Surrogate-model predictions

wurtzite GaN [P63mc], Mg at a site normally held by Ga with the P-on-Ga substitution as its nearest neighbour by ML-estimated HSE06 -> binding energy (positive if they attract) (between neutral defects) 3.77 eV
monoclinic HfO2 [P21/c], I at an O site next to a Fe_i interstitial by ML-estimated HSE06 -> pair binding energy at total charge +2 0.06 eV
silicon, N on the Si sublattice with Mn at an interstitial site as its nearest neighbour by ML-HSE06 -> binding energy (positive if they attract) (N_Si(0) + Mn_i(+1) → N_Si–Mn_i(+1)) 1.86 eV
alpha-Al2O3 [R-3c], Cl on O's site next to interstitial Mn by surrogate HSE06 -> binding energy (positive if they attract) (between neutral defects) 1.92 eV